Surrogate-model predictions

[ML-r2SCAN meta-GGA] Li5Nb6O16 (R32), neutral O vacancy, O-rich: defect formation energy = 5.89 eV
[ML-r2SCAN with hybrid band edges] amorphous Nb1O1.52N0.65 on monolayer WS2 (remark: a learned potential made the glass; this method failed a lab check): ΔEc (Nb1O1.52N0.65 relative to WS2) = -0.31 eV
[ML-r2SCAN meta-GGA] Ag3ZnAl6 (P-3m1): plasma energy ħω_p = 7.18 eV
[ML-r2SCAN+rVV10] KNa4I5 (C2/m): electron effective mass m* = 0.31 m0